Pt3Lu on amorphous SiO2 / ML-DFT (r2SCAN) (remark: a learned potential made the glass) / work of separation W_sep without relaxation 0.98 J m-2
Zr₃In in contact with amorphous ZrO₂ / ML-DFT (r2SCAN) (remark: a learned potential made the glass) / work of separation W_sep without relaxation 3.43 J m-2
IrRh on amorphous HfO2 / ML-DFT (r2SCAN) (remark: a learned potential made the glass) / work of separation W_sep without relaxation 1.77 J m-2
largely disordered La₃Mg in contact with amorphous Al₂O₃ / ML-DFT (r2SCAN) (remark: a learned potential made the glass) / work of separation W_sep without relaxation 3.46 J m-2
largely disordered Al3Pt on amorphous HfSiO4 / ML-DFT (r2SCAN) (remark: a learned potential made the glass) / work of separation W_sep without relaxation 1.60 J m-2
IrPd in contact with amorphous Al₂O₃ / ML-DFT (r2SCAN) (remark: a learned potential made the glass) / work of separation W_sep without relaxation 1.06 J m-2
YPt in contact with amorphous HfO₂ / ML-DFT (r2SCAN) (remark: a learned potential made the glass) / work of separation W_sep without relaxation 2.87 J m-2
crystalline Y₃AlC₄ in contact with amorphous Al₂O₃, interfacial oxygen 2 nm⁻² / ML-DFT (r2SCAN) (remark: a learned potential made the glass) / work of separation W_sep without relaxation 3.05 J m-2